Surrogate-model predictions:

According to ML-r²SCAN+rVV10, a film of Au (111) on Sc-ended ScB₂ (112̄1) (remark: this method failed a lab check) has a work of separation of 2.66 J/m².
At the ML-HSE06 level, interstitial O in Ga₅KO₉Sr (space group Pbcm, no. 57) (remark: further charges may be stable) shows a transition level above valence band (0/-1) of 2.69 eV.
According to ML-r2SCAN, the (001) surface of CaIrO3 (space group Pnma) has a work function of 4.68 eV.
At the ML-r²SCAN+rVV10 level, C2/m TaSb2(20-1) on P42/nmc ZrO2(001) (remark: this method failed a lab check) shows a work of separation of 0.56 J/m².
According to ML-r²SCANh, Hf₃O₁₄SnTi₂Zn₂ (space group P1̄, no. 2) (remark: without LO-TO splitting) has a top optical phonon of 789 cm-1.
According to ML-r2SCAN, the (211) surface of CdCu2 (space group I41/amd) has a surface energy of 1.12 J/m2.
According to ML-r²SCAN+D3, amorphous Ga₇Ge₂₂Si₃Te₆₈ (remark: a learned potential made the glass) has an estimated gap without tail states of 0.96 eV.
At the ML-HSE06, on the structure from r²SCAN+rVV10 level, AgCrSe2 (space group P63/mmc) shows an electronic permittivity in HSE06 of 9.0.